Surrogate-model predictions

{"compound": "ZnTe", "space_group": "F-43m", "system": "Ti_Zn + V_Zn complex, q = 0, zinc-blende", "method": "ML-r2SCAN", "migration enthalpy [eV]": 1.44}
{"compound": "SiC", "space_group": "F-43m", "system": "C-site Ba with an adjacent C vacancy carrying total charge -4, 3C", "method": "estimated r2SCAN", "energy barrier for diffusion (excluding formation) [eV]": 4.71}
{"compound": "hexagonal La2O3", "system": "mobile interstitial Cl with charge +1", "method": "ML-r2SCAN", "migration energy [eV]": 1.08}
{"compound": "CdTe", "space_group": "F-43m", "system": "mobile interstitial F, q = -1, zinc-blende", "method": "ML-r2SCAN", "activation energy for migration [eV]": 0.93}